ML-r2SCAN predicts that Ca4Rh7Ge6 in Im-3m has an interband ε2 (1.25 eV) of 25.1.

ML-r2SCAN gives Sn3Mg7 in C2/m an interband ε2 (1.25 eV) of 30.1.

ML-r2SCAN gives Al3SiAsPd7Ru6 in P222 an interband ε2 (1.25 eV) of 39.5.

ML-r2SCAN gives La2Pt2Ni in Cmmm an interband ε2 (1.25 eV) of 24.1.

ML-r2SCAN gives Th7Tl9Ni3Pt3 in P21212 an interband ε2 (1.25 eV) of 38.5.

ML-r2SCAN predicts that Cu2PdS4 in Fd-3m has an interband ε2 (1.25 eV) of 20.6.

ML-r2SCAN+rVV10 predicts that In3GaBi2 in Pmc21 has an interband ε2 (1.25 eV) of 62.

ML-r2SCAN predicts that BaCu2As2 in I4/mmm has an interband ε2 (1.25 eV) of 10.4.

ML-r2SCAN gives Si7Al in Fm-3m an interband ε2 (1.25 eV) of 3.15.

ML-r2SCAN predicts that Cu4GaBi5 in C2/m has an interband ε2 (1.25 eV) of 40.8.

ML-r2SCAN gives Ni4Cu3Sr2 in P-3m1 an interband ε2 (1.25 eV) of 23.2.

ML-r2SCAN predicts that MnPt6Zn in P4/mmm has an interband ε2 (1.25 eV) of 34.4.

ML-r2SCAN gives Zn3Sn5 in P4/mmm an interband ε2 (1.25 eV) of 43.1.

ML-r2SCAN gives YMn2Al in Fm-3m an interband ε2 (1.25 eV) of 28.5.

ML-r2SCAN predicts that Ba2PtIn6 in P-3m1 has an interband ε2 (1.25 eV) of 32.5.

ML-r2SCAN predicts that ZrAuZn2 in Cmcm has an interband ε2 (1.25 eV) of 28.9.

ML-r2SCAN gives Ce2Al3Zn2 in R3m an interband ε2 (1.25 eV) of 34.7.

ML-r2SCAN predicts that YIrGe in Pnma has an interband ε2 (1.25 eV) of 21.0.

ML-r2SCAN gives MgBaCu10 in Pmmm an interband ε2 (1.25 eV) of 21.6.

ML-r2SCAN gives Ba5Ir2Hf5 in C2/m an interband ε2 (1.25 eV) of 21.4.

ML-r2SCAN predicts that Zn2RhAl in P4mm has an interband ε2 (1.25 eV) of 20.3.

ML-r2SCAN gives CaCo2Zr3 in Cmcm an interband ε2 (1.25 eV) of 28.3.

ML-r2SCAN gives Zn6PtAl12 in R-3 an interband ε2 (1.25 eV) of 66.

ML-r2SCAN gives HfGeMn2 in P4/mmm an interband ε2 (1.25 eV) of 26.5.

ML-r2SCAN predicts that V6In10W9 in Pmc21 has an interband ε2 (1.25 eV) of 37.6.

ML-r2SCAN predicts that ScCoPtGa in F-43m has an interband ε2 (1.25 eV) of 17.8.

ML-r2SCAN gives Ba2CaY12Zn5In10 in P3121 an interband ε2 (1.25 eV) of 31.6.

ML-r2SCAN predicts that K6HfAl3As6Pd in R-3 has an interband ε2 (1.25 eV) of 2.40.

ML-r2SCAN predicts that Sr3Cd11 in Immm has an interband ε2 (1.25 eV) of 31.8.

ML-r2SCAN+rVV10 predicts that La2SnSb in Cmcm has an interband ε2 (1.25 eV) of 12.2.

ML-r2SCAN predicts that V4Mn3Rh in P4/mmm has an interband ε2 (1.25 eV) of 29.2.

ML-r2SCAN gives Ba24As24PtRh7 in P31m an interband ε2 (1.25 eV) of 7.0.